Estimates, from a fitted model

ML-estimated thermal conductivity λ [W/m·K]
FeB$_2$O$_4$: 8.1
Mo$_{1.8}$W$_{0.2}$Se$_4$: 25.7
Sr$_2$CaCd$_2$Ag$_8$Sb$_6$: 6.3
ScAgC$_2$O$_2$F$_6$: 1.03
TlLaHgTe$_3$: 0.444
LiCdSb: 3.12
Ba$_{0.1}$Sr$_{0.9}$F$_2$ [Fm$\bar{3}$m]: 4.44
Yb$_2$Gd$_2$Y$_2$Si$_6$O$_{21}$ [C2/m]: 4.02
Ba$_3$Hf$_2$O$_7$: 2.70
TmAsPd: 2.34
Pr$_2$Ta$_2$O$_7$Br$_2$: 1.72
Pr0.08Re1.92O7: 2.98
Ca$_{0.84}$Sr$_{0.16}$F$_2$: 4.44
Li$_2$N$_2$O$_4$: 2.54
Ta$_2$PdSe$_{2.4}$S$_{3.6}$: 8.8
V$_3$Zn$_3$Sb$_3$O$_{11}$: 2.04
SnAgAsS4: 0.62
NbBi$_3$Se$_7$: 0.66
CuCo0.22Sn1.78S4: 1.25
ErPSe$_4$ [I4$_1$/acd]: 1.69
TePbO$_4$ [P2$_1$/c]: 2.02
BeCr$_{0.02}$Ga$_{1.98}$O$_4$: 11.7
Fe$_2$TeS: 3.35
Pd7Sb3: 13.4